Estimates, from a fitted model

For each compound: ML-estimated formation enthalpy [eV/atom]; ML-estimated coefficient of thermal expansion [10⁻⁶/K]; ML-estimated modulus of compression [GPa]; ML-estimated Debye temperature Θ_D [kelvin]
cadmium zinc selenide Cd0.97Zn0.03Se | -0.73, 4.0, 53, 185
intermetallic Be11V3Au2 | -0.23, 9, 158, 586
Br3Rh | -0.59, 23, 23.5, 164
intermetallic La5Sn3 | -0.79, 13, 49.5, 195
scandium oxide ScO | -3.18, 12, 173, 666
K2AlTlReCl10 | -1.53, 28, 14.1, 155
PrSbS2I2 | -1.15, 21, 26.4, 167
NaBCl4 | -1.49, 35, 11.1, 190